{"compound": "Ga(010)–1L BiOCl interface", "method": "ML-r²SCAN+rVV10", "work of adhesion W_adh for rigid separation [J/m^2]": 0.21}